Machine-learning estimates, not calculations

{"formula": "La2O2S (0001) [P-3m1] covered by LaPt2 (111) [Fd-3m]", "xc": "surrogate r2SCAN+rVV10", "remark": "this method failed a lab check: work of separation", "interface separation energy [J m-2]": 1.22}